Machine-learning estimates, not calculations

With surrogate DFT-HSE06, we obtain for the (Nb_Ga–Cu_i) defect complex in beta-gallium oxide a binding energy (positive if they attract) (Nb_Ga(+2) + Cu_i(+2) → Nb_Ga–Cu_i(+4)) of -1.21 eV. Calculations on the complex formed by a Na dopant on a Hf site and the vanadium interstitial in orthorhombic HfO2 (hafnium oxide) (Pca2_1, #29) with ML-predicted DFT-HSE06 yield a binding energy (positive if they attract) (Na_Hf(-3) + vanadium_i(-1) → Na_Hf–vanadium_i(-4)) of 0.09 eV. With surrogate DFT-HSE06, we obtain for the (Te_O–N_i) defect complex in alpha-quartz silica (P3_221, #154) a binding energy (positive if they attract) (between neutral defects) of 0.95 eV. With ML-predicted DFT-HSE06, we obtain for the (Nb_Zr–Li_i) defect complex in monoclinic zirconia a binding energy (positive if they attract) (Nb_Zr(+1) + Li_i(+1) → Nb_Zr–Li_i(+2)) of -0.05 eV. Calculations on Be on Ga's site next to interstitial Fe in zinc-blende GaAs (F-43m) with estimated DFT-HSE06 yield a binding energy (positive if they attract) (between neutral defects) of 1.3 eV. Calculations on As on La's site next to Nb on Al's site in rhombohedral LaAlO3 (R-3c) with surrogate DFT-HSE06 yield a binding energy (positive if they attract) (between neutral defects) of 1.78 eV. Calculations on the (In_Si–Mn_i) defect complex in beta-silicon nitride with surrogate DFT-HSE06 yield a binding energy (positive if they attract) (In_Si(-1) + Mn_i(+2) → In_Si–Mn_i(+1)) of 1.6 eV. Calculations on Al on Si's site next to Au on Si's site in diamond cubic Si (Fd-3m) with estimated DFT-HSE06 yield a binding energy (positive if they attract) (Al_Si(-1) + Au_Si(0) → Al_Si–Au_Si(-1)) of 0.71 eV. With ML-estimated DFT-HSE06, we obtain for the (La_Hf–Ta_Si) defect complex in tetragonal HfSiO4 (hafnium silicate) (I4_1/amd, #141) a binding energy (positive if they attract) (between neutral defects) of 5.48 eV. Calculations on the (C_N–Ga_B) defect complex in c-boron nitride with ML-DFT-HSE06 yield a binding energy (positive if they attract) (C_N(0) + Ga_B(0) → C_N–Ga_B(0)) of 0.07 eV. With ML-DFT-HSE06, we obtain for Nb on In's site next to a vacancy of Zn in InGaZnO4 (P2/m) (an ordered alloy) a binding energy (positive if they attract) (between neutral defects) of 5.22 eV. Calculations on the (Mg_W–Va_Se) defect complex in 2H-tungsten diselenide with surrogate DFT-HSE06 yield a binding energy (positive if they attract) (Mg_W(-2) + v_Se(0) → Mg_W–v_Se(-2)) of 0.63 eV. With ML-estimated DFT-HSE06, we obtain for the (Mo_Al–Nb_Al) defect complex in sapphire (alumina) a binding energy (positive if they attract) (Mo_Al(-1) + Nb_Al(-1) → Mo_Al–Nb_Al(-2)) of 1.11 eV. With surrogate DFT-HSE06, we obtain for Na on In's site next to Sn on In's site in zinc-blende InP (F-43m) a binding energy (positive if they attract) (Fermi level at mid-gap) of 0.61 eV. With ML-DFT-HSE06, we obtain for the (Nb_Mo–Va_Mo) defect complex in molybdenite (molybdenum disulfide) (P6_3/mmc, #194) a binding energy (positive if they attract) (between neutral defects) of 0.34 eV. Calculations on the (P_W–Ta_W) defect complex in 2H-tungsten disulfide (P6_3/mmc, #194) with ML-predicted DFT-HSE06 yield a binding energy (positive if they attract) (P_W(-1) + Ta_W(-1) → P_W–Ta_W(-2)) of -0.45 eV.